Neural-network predictions for materials that may not exist (not calculations):

BaLa2Ga2Se6 (Pc) by ML-r²SCAN+rVV10 (remark: without LO-TO splitting) → highest phonon wavenumber at q = 0 (without LO–TO splitting) 268 cm^-1
F2Ti3O8S2 (Pnnm) by ML-r²SCAN (remark: without LO-TO splitting) → highest phonon wavenumber at q = 0 (without LO–TO splitting) 1118 cm^-1